* β-TeO3(0001) covered by fcc Pt(100): ML-r2SCAN+rVV10 with HSE06 band edges (remark: this method failed a lab check) ΦBn 0.12 eV
* Fm-3m TiN(100) on R-3m NaTmS2(10-11): ML-r2SCAN+rVV10 with HSE06 band edges (remark: this method failed a lab check; 4f levels left out) ΦBn 0.35 eV
* P63/mmc Cd(0001) on Fm-3m Rb2PtCl6(111): ML-r2SCAN+rVV10 with HSE06 band edges (remark: this method failed a lab check) ΦBn 0.57 eV
* orthorhombic Sn2S3(101) covered by CsCl-type TbZn(110): ML-r2SCAN+rVV10 with HSE06 band edges (remark: this method failed a lab check; 4f levels left out) ΦBn 0.32 eV
* hexagonal ZnO(11-20) covered by orthorhombic HfSi(110): ML-r2SCAN+rVV10 with HSE06 band edges (remark: this method failed a lab check) ΦBn -0.01 eV
* Fm-3m Ir2P(100) on Fm-3m LiF(100): ML-r2SCAN+rVV10 with HSE06 band edges (remark: this method failed a lab check) ΦBn 5.35 eV
* palmierite-type Ba3P2O8(0001) covered by rutile IrO2(101): ML-r2SCAN+rVV10 with HSE06 band edges (remark: this method failed a lab check) ΦBn 5.03 eV
* P-6m2 WN(0001) on Pm-3m K3AuO(110): ML-r2SCAN+rVV10 with HSE06 band edges (remark: this method failed a lab check) ΦBn 0.94 eV
* I4/mmm VNi3(112) on R-3m GeSb2Te4(0001): ML-r2SCAN+rVV10 with HSE06 band edges (remark: this method failed a lab check) ΦBn -0.10 eV
* rhombohedral RbSmS2(10-14) covered by hexagonal Sm(0001): ML-r2SCAN+rVV10 with HSE06 band edges (remark: this method failed a lab check; 4f levels left out) ΦBn 0.23 eV
* orthorhombic KNbO3(100) covered by rutile RuO2(110): ML-r2SCAN+rVV10 with HSE06 band edges (remark: this method failed a lab check) ΦBn 0.89 eV
* orthorhombic antiperovskite Sr3SiO(100) covered by β-W(110): ML-r2SCAN+rVV10 with HSE06 band edges (remark: this method failed a lab check) ΦBn 0.41 eV
* rhombohedral SnSb2Te4(0001) covered by bcc Nb(110): ML-r2SCAN+rVV10 with HSE06 band edges (remark: this method failed a lab check) ΦBn -0.11 eV
* orthorhombic RuAs2(101) covered by fcc Ag(111), lattice match 2: ML-r2SCAN+rVV10 with HSE06 band edges (remark: this method failed a lab check) ΦBn 0.58 eV
* tetragonal BaTiO3(110) covered by rock-salt TbAs(100): ML-r2SCAN+rVV10 with HSE06 band edges (remark: this method failed a lab check; 4f levels left out) ΦBn 0.05 eV
* rhombohedral Ga7Te10(01-12) covered by cubic CoSi2(110): ML-r2SCAN+rVV10 with HSE06 band edges (remark: this method failed a lab check) ΦBn 0.91 eV
* orthorhombic Sb2Se3(100) covered by trigonal NiTe2(0001): ML-r2SCAN+rVV10 with HSE06 band edges (remark: this method failed a lab check) ΦBn 0.45 eV
* tetragonal TeO2(100) covered by AlB2-type YSi2(10-10): ML-r2SCAN+rVV10 with HSE06 band edges (remark: this method failed a lab check) ΦBn 1.66 eV
* tetragonal BiOF(001) covered by trigonal NiTe2(0001): ML-r2SCAN+rVV10 with HSE06 band edges (remark: this method failed a lab check) ΦBn 1.46 eV
* Fm-3m HfN(100) on Pmmm KAuO2(001): ML-r2SCAN+rVV10 with HSE06 band edges (remark: this method failed a lab check) ΦBn 1.71 eV
* Fm-3m Au(110) on P-3m1 Mg3Sb2(0001), fit 2: ML-r2SCAN+rVV10 with HSE06 band edges (remark: this method failed a lab check) ΦBn 0.31 eV
* tetragonal BaSrTi2O6(100) [perovskite (110)] covered by orthorhombic SrRuO3(100): ML-r2SCAN+rVV10 with HSE06 band edges (remark: this method failed a lab check) ΦBn 0.88 eV
* monoclinic In2Ge2O7(010) covered by cementite-type Cr3C(011): ML-r2SCAN+rVV10 with HSE06 band edges (remark: this method failed a lab check) ΦBn 0.06 eV
* tetragonal LaOBr(001) covered by tetragonal Zr5Te4(110): ML-r2SCAN+rVV10 with HSE06 band edges (remark: this method failed a lab check) ΦBn 0.80 eV
* monoclinic NdSe2(100) covered by hexagonal AuSn(0001): ML-r2SCAN+rVV10 with HSE06 band edges (remark: this method failed a lab check; 4f levels left out) ΦBn -0.15 eV
* cubic BaTe(100) covered by orthorhombic TiSi(210): ML-r2SCAN+rVV10 with HSE06 band edges (remark: this method failed a lab check) ΦBn 0.70 eV
* cubic SrN2O6(111) covered by cubic AuZn(110): ML-r2SCAN+rVV10 with HSE06 band edges (remark: this method failed a lab check) ΦBn 0.83 eV
* rock-salt KH(100) covered by tetragonal CuAu(101): ML-r2SCAN+rVV10 with HSE06 band edges (remark: this method failed a lab check) ΦBn 1.46 eV
* tetragonal MnF2(101) covered by α-Ga(001): ML-r2SCAN+rVV10 with HSE06 band edges (remark: this method failed a lab check) ΦBn 2.13 eV
* γ-Sr2GeSe4(010) covered by cubic CoSi(100): ML-r2SCAN+rVV10 with HSE06 band edges (remark: this method failed a lab check) ΦBn 0.98 eV
* monoclinic Ba3P14(011) covered by cubic LaSn3(110): ML-r2SCAN+rVV10 with HSE06 band edges (remark: this method failed a lab check) ΦBn 0.61 eV
* monoclinic ZnWO4(010) covered by fcc Cu(110): ML-r2SCAN+rVV10 with HSE06 band edges (remark: this method failed a lab check) ΦBn 0.41 eV